Output of a DFT surrogate for known or invented materials

orthorhombic MnNi2Zn (No. 51) by ML-r2SCAN meta-GGA → compression modulus 156 GPa
tetragonal Ba3PbO4 (No. 84) by ML-PBE0 → high-frequency relative permittivity 4.0
tetragonal NdBi2O4At (No. 123) by ML-r2SCAN meta-GGA → high-frequency relative permittivity 6.8
tetragonal Na2CdSiS4 (No. 82) by ML-r2SCAN+rVV10 → compression modulus 37 GPa
trigonal Li18U3Te2O24 (No. 150) by ML-r2SCAN0 → high-frequency relative permittivity 3.1
double perovskite lanthanum zinc titanate, As at the O position (As_O), under the most favorable growth conditions for the defect by ML-r2SCAN with HSE06 band edges (remark: further charges may be stable) → formation energy (E_F = E_g/2) 3.9 eV
rhombohedral LiY2Zn3 (No. 166) by ML-r2SCAN meta-GGA → shear elastic modulus 34 GPa
CaMoF6 (R-3) by ML-r2SCAN+U and HSE06 → high-frequency relative permittivity 2.1
orthorhombic CaLaSi2 (No. 59) by ML-r2SCAN meta-GGA → E_form -0.7 eV/atom
monoclinic AuSbTe (No. 12) by an ML model of the bands' velocities (r2SCAN, with PBEsol's spin-orbit correction) → Drude plasma frequency calculated with r2SCAN 4.3 eV
monoclinic InSeS (No. 5) by ML-HSE06 hybrid DFT → estimated E_gap 1.7 eV
YCu3O6 (C2/m), (001) surface by ML-r2SCAN+U+rVV10 → ionization potential (IP) 6.6 eV
tetragonal Fr3Ca2Hg2F11 (No. 139) by ML-r2SCAN meta-GGA → conduction-band effective mass 0.7 m_0
tetragonal Cd2SnSiAs4 (No. 82), P at the Si position (P_Si) by an ML model of the study of a defect (r2SCAN+rVV10, against HSE06's band edges) (remark: further charges may be stable) → E_f(defect) at E_F = (E_V + E_C)/2 for the most favorable chemical potentials 0.8 eV
tetragonal Ba8HfTi7O24 (No. 139) by ML-r2SCAN meta-GGA → shear elastic modulus 93 GPa
Li4PuO5 (I4/m) by ML-r2SCAN meta-GGA → effective mass of holes 11 m_0
orthorhombic Eu3NbO7 (No. 63) by ML-r2SCAN meta-GGA → conduction-band effective mass 15 m_0
Mg5In15Po3 (P-3), neutral Mg vacancy, Mg-rich by ML-r2SCAN meta-GGA → formation enthalpy 0.5 eV
In0.1875Al0.8125As0.8125P0.1875/InP on ZnSe(001) by ML-HSE06 with spin–orbit coupling (remark: this method failed a lab check) → ΔE_v (first layer relative to the second layer) -0.2 eV
amorphous Te-Se-Ge-Bi (28 at.% Se, 25 at.% Ge and 16 at.% Bi, balance Te) by ML-r2SCAN with HSE06's shift (remark: a learned potential made the glass; this method failed a lab check) → estimated E_Tauc 0.8 eV
interface of AlP with Al0.3125Ga0.6875As0.5P0.5, pseudomorphic on In0.1875Al0.6875Ga0.125P(110) by ML-HSE06 with spin–orbit coupling (remark: this method failed a lab check) → ΔE_v (first layer relative to the second layer) -0.7 eV
Ag (001)/Li2O (111) by ML-r2SCAN+rVV10 with HSE06 band edges → n-type Schottky barrier 4.8 eV
rhombohedral Zr3Sn8TeS16 (No. 146) by ML-r2SCAN meta-GGA → ion-clamped dielectric constant (r²SCAN) 10
MnSi (Cc) by ML-r2SCAN meta-GGA → average linear thermal expansion coefficient at 300 K 11 ×10⁻⁶ K⁻¹